Machine-learning estimates for known or invented materials:

| crystal | theory | remark | energy of formation from the elements [eV atom⁻¹] |
|---|---|---|---|
| amorphous As20Ge57Se23 | ML-r²SCAN+rVV10 | a learned potential made the glass | 0.04 |
| amorphous Fe54B25Hf12W9 | ML-r2SCAN | a learned potential made the glass | -0.02 |
| amorphous In58Al31Ge11 oxide | ML-r²SCAN+rVV10 | a learned potential made the glass | -2.21 |
| amorphous As37Se29Si20Te14 | ML-r²SCAN+rVV10 | a learned potential made the glass | -0.09 |
| amorphous Si42Te58 | ML-r²SCAN+rVV10 | a learned potential made the glass | 0.04 |
| amorphous Nb75Y25 oxide | ML-r²SCAN+rVV10 | a learned potential made the glass | -3.10 |
| amorphous C70Co18H12 (mass density 2.493 g cm⁻³) | ML-r²SCAN+rVV10 | a learned potential made the glass | 0.43 |
| amorphous Ge23In10Si67 | ML-r²SCAN+rVV10 | a learned potential made the glass | 0.19 |
| amorphous Al0.63Hf0.3Mg0.07OxNy (N/(N+O) = 0.37) | ML-r²SCAN+rVV10 | a learned potential made the glass | -2.60 |
| amorphous Co79B12Fe9 | ML-r2SCAN | a learned potential made the glass | 0.06 |
| glassy Al–Y–Nb–O (21.4 at.% Al, 10.2 at.% Y, 6 at.% Nb and 62.4 at.% O) | ML-r²SCAN+rVV10 | a learned potential made the glass | -3.35 |
| glassy Ba–Sc–La–O (24.7 at.% Ba, 10.8 at.% Sc, 9.4 at.% La and 55.1 at.% O) | ML-r²SCAN+rVV10 | a learned potential made the glass | -3.29 |
| amorphous Mg46N31H14C9 at 2.278 g/cm³ | ML-r²SCAN+rVV10 | a learned potential made the glass | -0.67 |
| amorphous B17Co14Fe65Ta4 | ML-r2SCAN | a learned potential made the glass | 0.03 |
| amorphous S39Zn35Hf18Ga8 oxide | ML-r²SCAN+rVV10 | a learned potential made the glass | -2.27 |
| amorphous Ge19S19Se62 | ML-r²SCAN+rVV10 | a learned potential made the glass | -0.09 |